Estimates, from a fitted model

# ML-estimated refractive index; ML-estimated coefficient of thermal conductivity [W/m·K]; ML-estimated band gap [electronvolts]; ML-estimated average volume per atom [Å³ per atom]; ML-estimated bulk modulus [GPa]
F2, 1.41 2.3 6.1 15.15 4.01
S4Cl2O15, 1.62 2.1 4.2 15.59 12.6
AlMnO₃, 2.13 7.4 2.0 9.51 205
Li6Zn2Sn4SO16, 1.80 2.7 4.2 10.88 98
Na₂TiCl₆, 1.78 1.0 2.6 25.0 16.0
NaCd₃Cl₇, 1.73 0.8 5.0 24.7 22.8
Rb₂SrS₂O₁₄H₁₂, 1.47 0.8 6.8 11.74 23.9
In₆SiH₈N₂, 2.49 2.3 2.1 15.68 27.4